## AgAl2AsS2 in I-4m2
ML-r²SCAN+rVV10 results
valence-band hole effective mass: 1.1 m0

## La6FePd2 in P21/c, (001) surface
ML-RPBE results
adsorption energy of atomic hydrogen at the GGA-RPBE level: -0.7 eV

## GaTi4SbO12 in Imm2
ML-HSE06 results
estimated band-gap energy: 3.6 eV

## Mg2Sn11 in Pm-3, cubic, (1 0 0)-oriented surface
ML-r2SCAN results
γ_surf: 0.4 J/m²

## Au2O3(010) (Fdd2) with a Hf2S(0001) (P63/mmc) overlayer
ML-r²SCAN+rVV10 results
remark: this method failed a lab check
work of separation: 7.0 J/m²

## SrCu2O2 in I4/mmm, tetragonal
ML-r2SCAN results
static dielectric constant: 14

## Al0.55B0.21Ba0.15Si0.09O1.47 glass
ML-r²SCAN+rVV10 results
remark: a learned potential made the glass
material density: 3.2 g/cc

## In10Te8Se16S in C2, interstitial In
ML-r²SCAN with HSE06 band edges results
remark: further charges may be stable
transition level ε(0/1+) measured from the VBM: 1.6 eV

## SrCa5Mg3 in P63/mcm
ML-r2SCAN results
enthalpy of formation: 0.0 eV/atom

## amorphous Mg0.7Ta0.3O1.45 on 4H-SiC
ML-r²SCAN with hybrid band edges results
remark: a learned potential made the glass; this method failed a lab check
conduction band discontinuity (barrier for electrons): 0.5 eV

## AlSb/In0.125Al0.875As0.125Sb0.875, (110) orientation, at the in-plane lattice constant of GaSb
ML-HSE06+SOC results
remark: this method failed a lab check
VBM of AlSb relative to In0.125Al0.875As0.125Sb0.875: 0.0 eV

## Cu3TiTa3O11 in C2221, orthorhombic
ML-DD-r²SCANH with spin-orbit coupling results
estimated band-gap energy: 2.5 eV